Surrogate-model predictions

At the estimated r2SCAN+rVV10 level, Fm-3m Au(110) on P63/mmc MnTe(0001) (remark: this method failed a lab check: work of separation) shows a work per unit area to separate the interface into two free surfaces of 1.3 J/m2.

At the estimated r2SCAN+rVV10 level, the Fm-3m TiN(100)/Fd-3m LiZn(111) interface shows a work per unit area to separate the interface into two free surfaces of 1.3 J/m2.

According to estimated r2SCAN+rVV10, the Pm-3m CoAl(111)/I4/m Nb5Se4(110) interface has a work per unit area to separate the interface into two free surfaces of 2.4 J/m2.

At the estimated r2SCAN+rVV10 level, I4/mcm Hf2Ge(211) on P-3m1 PdTe2(0001) shows a work per unit area to separate the interface into two free surfaces of 1.9 J/m2.

At the estimated r2SCAN+rVV10 level, the P6_3/mcm Hf5Si3(0001)/Im-3m W(110) interface shows a work per unit area to separate the interface into two free surfaces of 4.7 J/m2.

At the estimated r2SCAN+rVV10 level, the Fm-3m RbF(100)/Fm-3m MgSe(100) interface shows a work per unit area to separate the interface into two free surfaces of 0.5 J/m2.

At the estimated r2SCAN+rVV10 level, the Fm-3m LaTe(100)/F-43m BP(110) interface (remark: this method failed a lab check: work of separation) shows a work per unit area to separate the interface into two free surfaces of 1.4 J/m2.